Surrogate-model predictions

{"formula": "bulk 2H-MoS2", "case": "single Hf atom replacing Mo immediately neighbouring the Mo monovacancy", "xc": "surrogate HSE06", "complex binding energy for total charge 0 [eV]": 1.09}
{"formula": "beta-Ga2O3", "sg": "C2/m", "case": "nearest-neighbor pair of a W atom occupying a Ga site and Ba substituting for Ga", "xc": "ML-predicted HSE06", "binding energy in the neutral charge state [eV]": 2.81}
{"formula": "beta-Si3N4", "case": "Sn atom occupying a Si site paired with a C_i interstitial", "xc": "estimated HSE06", "fixed-charge binding energy for Sn_Si(0) + C_i(-1) → Sn_Si–C_i(-1) [eV]": 0.63}
{"formula": "4H-SiC", "case": "nearest-neighbor pair of a manganese atom at an interstitial site and a Fe_i interstitial", "xc": "ML-predicted HSE06", "E_B (neutral) [eV]": 0.82}
{"formula": "θ-Al2O3", "case": "nearest-neighbor pair of substitutional manganese on the aluminum sublattice and a fluorine atom occupying an oxygen site", "xc": "ML-predicted HSE06", "association energy for F_O(+1) + Mn_Al(0) → F_O–Mn_Al(+1) [eV]": 0.22}
{"formula": "zinc-blende GaP", "sg": "F-43m", "case": "H interstitial as a nearest neighbour of Hf on the Ga sublattice", "xc": "ML-predicted HSE06", "defect-pair binding energy for Hf_Ga(+1) + H_i(-1) → Hf_Ga–H_i(0) [eV]": 0.97}
{"formula": "zinc-blende InP", "case": "Ga on P's site next to interstitial Cu", "xc": "ML-estimated HSE06", "binding energy of the neutral pair [eV]": 1.22}
{"formula": "monoclinic ZrO2", "case": "Ag on the Zr site next to Ti at a Zr site", "xc": "ML-HSE06", "energy released by the reaction Ag_Zr(+1) + Ti_Zr(+1) → Ag_Zr–Ti_Zr(+2) [eV]": 0.18}